Approximate values: calculated results with some random noise added.

Result for a beryllium substitutional on gallium complexed with a copper substitutional on gallium (Be_Ga–Cu_Ga) in cubic GaAs, approximate HSE level, (0/−) acceptor level above the valence band: 0.26 eV.
Here the pairing energy (neutral defects, energy cost of separating the pair) for an interstitial hydrogen atom complexed with an interstitial hydrogen atom (H_i–H_i) in wurtzite AlN (P63mc, hexagonal) is given by approximate HSE as 3.3 eV.
Note that the approximate r2SCAN (Ansatz, relaxing) average segregation energy per defect for the (110) twist grain boundary (Σ = 3) of Mo with a solute S atom in place of the tight-site Mo atom is about -0.7 eV.
Next is Mg replacing Ge or Si at the interface between Ge and the Si(110) substrate (1.59×10¹⁴ per cm²), where approximate HSE puts the solute segregation energy ΔE_seg referenced to a bulk-like site in Si at -1.01 eV.
[approximate r²SCAN] The migration barrier E_m in the [0 0 1] direction for La migration by the interstitial mechanism in Si3N4 (P63/m, β-phase, charge +3) is about 0.2 eV.
The segregation energy E_seg from the In0.5Ga0.5As interior for F as an interstitial at the interface of In0.5Al0.5As on In0.5Ga0.5As(001) (1.44×10¹⁴ per cm²), according to approximate r²SCAN, is -0.70 eV.
In approximate HSE, the three-dimensional migration energy associated with Ge migration by the interstitial mechanism in In2O3 (Ia-3, bixbyite, charge +2) is 0.93 eV.
For the solute segregation energy ΔE_seg referenced to a bulk-like site in Si for Sb in place of Ge or Si at the interface of Si0.5Ge0.5 on Si(111) (1.95×10¹⁴ per cm²) (remark: the alloy is an ordered stand-in), the approximate r²SCAN value is -0.03 eV.
Modelling Ti5Sn3 on 4H-SiC(0001) (remark: this method failed its lab check) with approximate r2SCAN with HSE06 band edges, one finds that the hole injection barrier is 1.99 eV.
The predicted pairing energy ((S_Si–Se_Si)^2+ from S_Si^+ + Se_Si^+, energy cost of separating the pair) for S on Si's site next to Se on Si's site in diamond cubic Si (Fd-3m), using approximate r²SCAN, is 2.01 eV.
Approximate r²SCAN | vacancy-mediated arsenic diffusion on the carbon sublattice in diamond-cubic C (q=-1) (remark: r2SCAN's barrier changed by -0.77 eV from the smaller supercell to the larger, so it may not be converged in the cell's size) | highest saddle-point energy for solute jumps | about 8.42 eV
According to approximate r2SCAN+rVV10 with HSE06 band edges, the valence band discontinuity ΔE_v (positive if higher in Mo0.5W0.5S2) for WSSe/MoxW1−xS2 (x = 0.5) bilayer (remark: this method failed a lab check: barrier for holes) equals -0.28 eV.
For the pentaniobium trisilicide/CdZnTe2(001) contact (remark: this method failed its lab check), the electron injection barrier at the approximate r2SCAN with HSE06 band edges level of theory is 1.1 eV.
In the case of the Ti impurity in Ir at T = 450 K, the grain boundary segregation energy for the lowest-energy site from approximate r²SCAN is about -0.21 eV.
For the three-dimensional migration energy of diffusion of interstitial calcium in zincblende GaP (q=+2), approximate HSE yields 1.0 eV.
For a system consisting of Sr on Hf's site next to a vacancy of O in HfO2 (Pca21) (remark: the host may rearrange around Sr_Hf–v_O(+2)), the approximate HSE metastable (2+/+) double donor level above the valence band is 0.8 eV.
This section concerns a Σ5(210) boundary in rhodium containing a roomy-site vacancy and phosphorus in interstice 1, whose average segregation energy per defect in approximate r²SCAN is about -1.49 eV.
Method: approximate r2SCAN+rVV10; property: energy per unit area to separate the interface into unrelaxed slabs; structure: single-layer zirconium diselenide on a cobalt disilicide (110) electrode; value: 0.29 J/m2.
